Estimates, from a fitted model

# ML-estimated formation energy [eV per atom]; ML-estimated volume per atom [Å³ per atom]
ThHf2O6: -3.97, 12.86
FePu: -0.11, 17.67
Zr0.01Th0.99O2: -4.24, 14.59
U0.3Ti2.7O6: -3.32, 11.06
PaO13 (Fm-3c): -0.64, 15.58
Th2O17 (R-3m): -0.96, 15.88
UNa6B14Br2O26: -2.60, 12.42
Tc2U: -0.09, 17.64